The (20-1) surface of VPd8Zn2 (C2/m) was studied in ML-RPBE, where its adsorption energy of H by RPBE equals -0.30 eV.
a (20-21)-oriented trigonal CsZr6Se8 surface (No. 147) was studied in ML-RPBE, where its adsorption energy of C by RPBE equals 2.16 eV.
The (11-1) surface of Hf6Zr3TlCd2HgN6 (P-1) was studied in ML-RPBE, where its adsorption energy of CO by RPBE equals -1.62 eV.
Within an ML model of the study of adsorption in HSE06 (starting from r2SCAN+rVV10's structures), a (211)-oriented orthorhombic BaTa2O6 surface (No. 55) is found to have an adsorption energy of S by HSE06 of 0.72 eV.
Within ML-RPBE, a (11-20)-oriented rhombohedral HoV6Se8 surface (No. 148) is found to have an adsorption energy of OH by RPBE of -0.96 eV.
Within ML-r2SCAN, a (100)-oriented cubic ZrSi26C27 surface (No. 216) is found to have an adsorption energy of N2 by r2SCAN of -1.16 eV.
Within ML-r2SCAN, a (102)-oriented orthorhombic Cr8NiMoO13 surface (No. 41) is found to have an adsorption energy of F by r2SCAN of -2.05 eV.
Within ML-RPBE, a (10-11)-oriented rhombohedral Ni3S8 surface (No. 148) is found to have an adsorption energy of H by RPBE of -0.07 eV.
The (11-20) surface of NaRh6Si4 (P-6m2) was studied in ML-r2SCAN, where its adsorption energy of O by r2SCAN equals -0.69 eV.
Within ML-r2SCAN, the (100) surface of Sc5VAs4 (C2/m) is found to have an adsorption energy of H by r2SCAN of -0.82 eV.
Within an ML model of the study of adsorption in HSE06 (starting from r2SCAN's structures), a (110)-oriented tetragonal K2PtO2 surface (No. 139) is found to have an adsorption energy of CO by HSE06 of -0.76 eV.
a (021)-oriented orthorhombic SrGaGe2 surface (No. 63) was studied in ML-RPBE, where its adsorption energy of O by RPBE equals -0.68 eV.
Within ML-RPBE, a (20-1)-oriented monoclinic Ba4Sr2Ca3 surface (No. 12) is found to have an adsorption energy of H by RPBE of -0.59 eV.
Within ML-RPBE, a (10-1)-oriented monoclinic ordered YGa0.5In0.5 surface (No. 11) is found to have an adsorption energy of CO by RPBE of -1.15 eV.
a (001)-oriented orthorhombic Cr4AlB5 surface (No. 38) was studied in ML-RPBE, where its adsorption energy of O by RPBE equals -1.31 eV.
Within an ML model of the study of adsorption in HSE06 (starting from r2SCAN+rVV10's structures), a (100)-oriented orthorhombic MgSnP2 surface (No. 33) is found to have an adsorption energy of S by HSE06 of -0.41 eV.